Predictions of a model fitted to DFT for known or invented materials:

crystal  functional  interfacial energy [J/m2]
NiAs contact on ZnO(101̄0)  ML-DFT-r2SCAN  1.28
Pd₃B contact on GaAs(110)  ML-DFT-r2SCAN  0.43